Surrogate-model predictions

Calculations on In(001) [I4/mmm] on top of PdCoO2(0001) [R-3m] with ML-predicted r2SCAN+rVV10 yield a work of separation per unit area of 3.6 J m-2. Calculations on P63/mmc Ru(0001) on P-62m Pt2Ge(10-10) with ML-predicted r2SCAN+rVV10 yield a work of separation per unit area of 3.9 J m-2. With ML-predicted r2SCAN+rVV10, we obtain for Pm-3m ScAl3(111) on I-42m Zr3GeO8(101) (remark: this method failed a lab check: work of separation) a work of separation per unit area of 1.8 J m-2. Calculations on Cr5B3(112) [I4/mcm] on top of TiB(101) [Pnma] with ML-predicted r2SCAN+rVV10 yield a work of separation per unit area of 6.1 J m-2. With ML-predicted r2SCAN+rVV10, we obtain for BaSrTi2O6(110) [I4mm] [perovskite (100)] on top of AlInAs2(001) [P-4m2] [zincblende (100)] a work of separation per unit area of 1.2 J m-2. With ML-predicted r2SCAN+rVV10, we obtain for NiAl(110) on a Nb2C(01−11) substrate (remark: this method has passed no lab check, and failed one on pairs that react) an interface separation energy of 3.2 J m-2. Calculations on Rh(111) [Fm-3m] on top of K2PtCl4(100) [P4/mmm] with ML-predicted r2SCAN+rVV10 (remark: this method failed a lab check: work of separation) yield a work of separation per unit area of 0.5 J m-2. Calculations on NiSi(001) [Pnma] on top of Pm(0001) [P63/mmc] with ML-predicted r2SCAN+rVV10 yield a work of separation per unit area of 3.4 J m-2. Calculations on P4/nmm LaCuOSe(100) on P42/ncm AuBr(001) with ML-predicted r2SCAN+rVV10 yield a work of separation per unit area of 0.4 J m-2. With ML-predicted r2SCAN+rVV10, we obtain for BaO(100) [Fm-3m] on top of Cu3NbS4(100) [P-43m] a work of separation per unit area of 1 J m-2. With ML-predicted r2SCAN+rVV10, we obtain for Cu(111) [Fm-3m] on top of CoGe(110) [C2/m] a work of separation per unit area of 3.1 J m-2. Calculations on Sb(0001) [R-3m] on top of IrSi(010) [Pnma] with ML-predicted r2SCAN+rVV10 yield a work of separation per unit area of 1.3 J m-2. With ML-predicted r2SCAN+rVV10, we obtain for TiW(111) [Fd-3m] [bcc (111)] on top of YB12(100) [Fm-3m] a work of separation per unit area of 4.6 J m-2. With ML-predicted r2SCAN+rVV10, we obtain for PaIr3(100) [Pm-3m] on top of PtSi(011) [Pnma] a work of separation per unit area of 4.3 J m-2. With ML-predicted r2SCAN+rVV10, we obtain for Cr2O3(0001) [R-3c] on top of B(10-11) [R-3m] a work of separation per unit area of 3.7 J m-2. Calculations on SiS2(010) [Ibam] on top of PbTiO3(100) [Pm-3m] with ML-predicted r2SCAN+rVV10 yield a work of separation per unit area of 0.5 J m-2. With ML-predicted r2SCAN+rVV10, we obtain for PtCoO2(0001) [R-3m] on top of HfRu(111) [Pm-3m] a work of separation per unit area of 5.6 J m-2. Calculations on Ba2PbO4(001) [I4/mmm] on top of TcP3(100) [Pnma] with ML-predicted r2SCAN+rVV10 yield a work of separation per unit area of 0.5 J m-2. Calculations on I4/mmm Hf3Te2(001) on Fd-3m Si(110) with ML-predicted r2SCAN+rVV10 (remark: this method failed a lab check: work of separation) yield a work of separation per unit area of 0.6 J m-2. With ML-predicted r2SCAN+rVV10, we obtain for FeAl6(001) [Cmcm] on top of HoHg(110) [Pm-3m] a work of separation per unit area of 2.3 J m-2. With ML-predicted r2SCAN+rVV10, we obtain for LiGa(111) [Fd-3m] on top of PbTi3O7(001) [P21/m] (remark: this method failed a lab check: work of separation) a work of separation per unit area of 1.5 J m-2. With ML-predicted r2SCAN+rVV10, we obtain for CoSn(10-10) [P6/mmm] on top of BeO(10-10) [P63mc] (remark: this method failed a lab check: work of separation) a work of separation per unit area of 1.1 J m-2. Calculations on NbN(100) [Fm-3m] on top of AlSb(100) [F-43m] with ML-predicted r2SCAN+rVV10 (remark: this method failed a lab check: work of separation) yield a work of separation per unit area of 1.5 J m-2. With ML-predicted r2SCAN+rVV10, we obtain for Fm-3m Ir(100) on P42/mnm IrO2(110) a work of separation per unit area of 3 J m-2.